At the ML-r²SCAN level, tetragonal RbNbO(SbO<sub>4</sub>)Cl (P4/nmm) (remark: without LO-TO splitting) shows an ω<sub>max</sub>(Γ) of 939 1/cm.
According to ML-r²SCAN, rhombohedral ZnTiO<sub>3</sub> (R-3) (absolute temperature 300 K) has a phonon thermal conductivity of the isotopically pure crystal of 5.9 W/(m K).
According to ML-r²SCAN, amorphous Zn<sub>0.36</sub>In<sub>0.27</sub>Sn<sub>0.22</sub>Mg<sub>0.15</sub>O<sub>1.355</sub> (remark: a learned potential made the glass) has a static dielectric constant of 14.4.
According to ML-r²SCAN, monoclinic Zr<sub>2</sub>TiNi<sub>6</sub>Au<sub>3</sub> (Pc) has an intraband plasma frequency of 2.92 eV.
At the ML-r2SCAN+U level, the (11-20) surface of Zn3(BiO3)2 (R-3) (from the bulk band edges) shows an ionization potential of 5.92 eV.
At the ML-r²SCAN level, trigonal Rb<sub>2</sub>TlHg<sub>2</sub>F<sub>9</sub> (P-3m1) shows a m<sub>e</sub>* of 0.51 m_0.
At the ML-HSE level, Gd3AsCl6 (P43212) shows an electronic part of the relative permittivity (ε<sub>el</sub>) of 4.41.
At the ML-r2SCAN+rVV10 level, trigonal NbNi<sub>2</sub>As<sub>3</sub> (P-3m1) shows an intraband plasma frequency of 3.69 eV.
At the ML-r2SCAN+rVV10 level, monoclinic Y<sub>5</sub>AsTe<sub>5</sub> (P2<sub>1</sub>) shows a shear elastic modulus of 34.2 GPa.
At the ML-r2SCAN, without spin-orbit coupling, over all directions level, Ag2GaBS4 (I-4) shows a m<sub>e</sub>* of 0.232 m_0.
At the ML-r2SCAN+rVV10 level, KLi3VFeCu3S6 (P-1) (at 300 K) shows a phonon thermal conductivity of the isotopically pure crystal of 1.04 W/(m K).
At the ML-r²SCAN level, MgSn(AuO3)2 (R-3) shows a high-frequency dielectric constant ε<sub>∞</sub> (r2SCAN) of 5.29.